Task: estimate the ML-r²SCAN result for LaMgPd2Si2 in P-4.
Answer: bulk modulus 108 GPa